Estimates for ideal, clean interfaces

## film of face-centered cubic Au(111) on rhombohedral TlErS2(0001)
ML-estimated r2SCAN+rVV10 results
remark: this method failed a lab check: work of separation
interfacial work of separation: 0.59 J m⁻²

## film of orthorhombic HfSi2(001) on tetragonal W2B(211)
ML-estimated r2SCAN+rVV10 results
interfacial work of separation: 4.24 J m⁻²

## film of TiAl(101) on B-terminated MoB2(0001)
ML-estimated r2SCAN+rVV10 results
remark: this method has passed no lab check, and failed one on pairs that react
interfacial work of separation: 4.57 J m⁻²

## film of Sr(111) on YSi(111)
ML-estimated r2SCAN+rVV10 results
remark: this method has passed no lab check, and failed one on pairs that react
interfacial work of separation: 1.16 J m⁻²